Estimates, from a fitted model

# ML-estimated Debye temperature [K]; ML-estimated enthalpy of formation [eV atom⁻¹]; ML-estimated volume per atom [Å^3]; ML-estimated modulus of rigidity [GPa]; ML-estimated temperature of fusion [K]
La₆ZnBi₁₅ | 150 -0.69 31.1 20 1139
NaRu₂P₂ | 350 -0.66 15.81 54 1502
CaSrFeO₄ | 490 -2.6 12.55 64 1676
Fe2V | 490 -0.12 11.98 90 1734
MnGeAs | 310 -0.20 17.71 41 1001
Hf₇Fe₃B₈ | 490 -0.8 11.97 150 2407
Er₃Sb₅Pd₆ | 210 -0.9 20.3 29 1522
Mn₂.₉₄Ni₀.₀₆In | 300 -0.04 15.71 45 1321
ZrAl₁₂ | 450 -0.18 17.30 45 1093
HfSb | 250 -0.73 23.3 55 1971
KAsPt | 190 -0.55 25.0 17 1179
Na₀.₃Ag₁.₆₉Te | 140 -0.26 24.3 12 1049
HfMnZr | 270 -0.17 19.02 46 1691
Ag6W10O33 [P-1] | 260 -1.8 13.19 31 1182
BaP₁₂Os₄ | 480 -0.63 15.94 110 1875
SiPRh | 500 -0.67 14.33 100 1608